Estimates for ideal, clean interfaces

{"compound": "Cmcm YSi(010) on Pm-3m FeRh(100)", "method": "estimated r2SCAN+rVV10", "interfacial work of separation [J/m²]": 2.91}
{"compound": "PdHg(101) on Sr(0001)", "method": "estimated r2SCAN+rVV10", "interfacial work of separation [J/m²]": 1.9}
{"compound": "Fm-3m Co2FeSi(111) on P-3m1 ZrTe2(0001)", "method": "estimated r2SCAN+rVV10", "interfacial work of separation [J/m²]": 1.89}
{"compound": "Au(110) on B(11-20)", "method": "estimated r2SCAN+rVV10", "remark": "this method failed a lab check: work of separation", "interfacial work of separation [J/m²]": 2.74}
{"compound": "Tc(10-10) on LiI(110)", "method": "estimated r2SCAN+rVV10", "remark": "this method failed a lab check: work of separation", "interfacial work of separation [J/m²]": 0.77}
{"compound": "LaFeO3(100) on SrTa2O6(100)", "method": "estimated r2SCAN+rVV10", "interfacial work of separation [J/m²]": 2.62}
{"compound": "La(001) on Si2N2O(110) (sinoite structure)", "method": "estimated r2SCAN+rVV10", "remark": "this method failed its lab check", "interfacial work of separation [J/m²]": 2.53}
{"compound": "R-3m PdCoO2(0001) on Pm-3m SrMg(100)", "method": "estimated r2SCAN+rVV10", "interfacial work of separation [J/m²]": 4.35}
{"compound": "Fm-3m Pd(110) on P63/mmc Ti2GaC(10-10)", "method": "estimated r2SCAN+rVV10", "interfacial work of separation [J/m²]": 3.34}
{"compound": "NbRh3(100) on Cu(110)", "method": "estimated r2SCAN+rVV10", "interfacial work of separation [J/m²]": 3.73}
{"compound": "Pm-3m SrMg(110) on Fm-3m Xe(110)", "method": "estimated r2SCAN+rVV10", "remark": "this method failed a lab check: work of separation", "interfacial work of separation [J/m²]": 0.15}
{"compound": "hexagonal Co(10-10) on CdGeAs2(101)", "method": "estimated r2SCAN+rVV10", "remark": "this method failed a lab check: work of separation", "interfacial work of separation [J/m²]": 1.85}
{"compound": "Ni3S2(10-11) on Ca2ZnN2(001)", "method": "estimated r2SCAN+rVV10", "remark": "this method failed a lab check: work of separation", "interfacial work of separation [J/m²]": 0.99}
{"compound": "ZnIn2Se4(001) on AgCl(100)", "method": "estimated r2SCAN+rVV10", "interfacial work of separation [J/m²]": 0.96}
{"compound": "ZrSiS(001) on HfB12(100)", "method": "estimated r2SCAN+rVV10", "interfacial work of separation [J/m²]": 1.56}
{"compound": "ZnTe(110) on FeSi(110)", "method": "estimated r2SCAN+rVV10", "interfacial work of separation [J/m²]": 1.64}
{"compound": "Ti(10-10) on La2O2Te(101)", "method": "estimated r2SCAN+rVV10", "remark": "this method failed a lab check: work of separation", "interfacial work of separation [J/m²]": 1.42}
{"compound": "I4/mcm Ta2B(001) on P4/nmm AcOCl(001)", "method": "estimated r2SCAN+rVV10", "remark": "this method failed a lab check: work of separation", "interfacial work of separation [J/m²]": 0.86}
{"compound": "Ba3MgNb2O9(11-20) on B(11-20)", "method": "estimated r2SCAN+rVV10", "interfacial work of separation [J/m²]": 1.92}
{"compound": "Ta3AlC2(0001) on NbBO4(110)", "method": "estimated r2SCAN+rVV10", "remark": "this method failed a lab check: work of separation", "interfacial work of separation [J/m²]": 3.21}
{"compound": "Ni3S2(10-11) on FePt(001)", "method": "estimated r2SCAN+rVV10", "interfacial work of separation [J/m²]": 3.5}
{"compound": "I4/mcm Ir3Si(110) on R-3m CaCN2(01-12)", "method": "estimated r2SCAN+rVV10", "remark": "this method failed a lab check: work of separation", "interfacial work of separation [J/m²]": 1.35}
{"compound": "CrO2(110) on Hf(0001)", "method": "estimated r2SCAN+rVV10", "interfacial work of separation [J/m²]": 4.82}
{"compound": "Ni3P(110) on BaCeO3(001)", "method": "estimated r2SCAN+rVV10", "remark": "this method failed a lab check: work of separation", "interfacial work of separation [J/m²]": 1.32}